Within ML-r2SCAN, a Ta3Sb electrode on HfO2, with 4.5 O/nm² at the interface (remark: a learned potential made the glass) is found to have a rigid work of separation of 2.61 J m-2.
Within ML-r2SCAN, the (116) surface of Sc3Ge4Zn2 in I4/mmm is found to have a work function φ of 4.18 eV.
Within ML-r²SCAN+rVV10, R-3c LaAlO3(10-14) on R-3 Ba2BiSbO6(01-12) (remark: this method failed a lab check) is found to have an ideal work of separation of 1.13 J m-2.
Mo3Ge2 in Cmcm, #63 was studied in ML-r2SCAN, where its estimated energy band gap equals 0.00 eV.
Within ML-r²SCAN+rVV10, La3SnO in Imm2, #44 is found to have an estimated energy band gap of 0.00 eV.
Within ML-r2SCAN, Sr2YMg2Bi3Rh2 in P-4m2, #115 is found to have an E_form of -0.72 eV per atom.
The (001) surface of Rb2Ni3Se4 in Fddd was studied in ML-r²SCAN+rVV10, where its surface energy per unit area equals 0.23 J m-2.
Within ML-HSE06, interstitial Gd in Gd2IrO5 in P21 (remark: further charges may be stable) is found to have a charge-state transition level (+/0) referenced to the VBM of 1.33 eV.
Within an ML model of the study of a defect (r²SCAN, against HSE06's band edges), a H interstitial defect in Cu2HgSiTe2S2 in C2, #5 (remark: further charges may be stable) is found to have a defect formation energy E_f (EF at midgap, most favorable chemical potentials) of 1.53 eV.
Dy6ZnBi2O14 in Pbcn, #60 was studied in ML-r2SCAN, where its shear modulus equals 56 GPa.
a Ba3YAl2O8(010) slab in P2/c, #13 was studied in ML-r2SCAN, where its valence band maximum below the vacuum level equals 4.39 eV.
In0.1875Al0.8125As/Al0.875Ga0.125As0.4375Sb0.5625 on InP(110) was studied in ML-HSE06 + spin-orbit coupling (remark: this method failed a lab check), where its CBO (Al0.875Ga0.125As0.4375Sb0.5625 relative to In0.1875Al0.8125As) equals 0.09 eV.
the SiGe (28.125% Ge)–SiGe (25% Ge) heterointerface on Si(110) was studied in ML-HSE06 + spin-orbit coupling (remark: this method failed a lab check), where its VBO (Si0.71875Ge0.28125 relative to Si0.75Ge0.25) equals 0.03 eV.
Within ML-r²SCANh, TlGaSe3 in P6_1, #169 is found to have an ε∞ of 7.24.
Within ML-r²SCAN+rVV10 with HSE06 band edges, an InSe(0001) [P-6m2]/AlP(100) [F-43m] junction is found to have a VBO (InSe relative to AlP) of -0.38 eV.
Within ML-r2SCAN, CaIn(VO4)2 in C2/m, #12 is found to have an E_form of -2.40 eV per atom.
amorphous Y54Al25Hf21 oxide was studied in ML-r2SCAN (remark: a learned potential made the glass), where its static dielectric constant ε0 equals 16.7.
Within ML-r²SCAN+rVV10, a Ta(100) [Im-3m]/Ac(111) [Fm-3m] stack (remark: this method failed a lab check) is found to have an ideal work of separation of 2.29 J m-2.
Within ML-r2SCAN, Sc6In2C in Fm-3m is found to have a plasma frequency ωp of 2.21 eV.
Within ML-r2SCAN, glassy Si-B-Zr-O (cation ratio Si:B:Zr = 58:28:14) (remark: a learned potential made the glass) is found to have a static dielectric constant ε0 of 4.96.
Within ML-r2SCAN, C18H12O14Y2 in P-1 is found to have a r2SCAN-calculated ε_inf of 2.93.
Within ML-r2SCAN, a MoNiAs2(10-10) slab in P6_3/mmc, #194 is found to have a surface energy per unit area of 1.43 J m-2.
Within ML-r2SCAN, a Ba6InGa3Ge6(001) slab in P1, #1 is found to have a work function φ of 2.44 eV.
glassy germanium-silicon-tellurium-selenium (10 at.% Ge, 39 at.% Si, 30 at.% Te and 21 at.% Se) was studied in an ML model of a learned potential, where its dens. equals 3.93 g/cm³.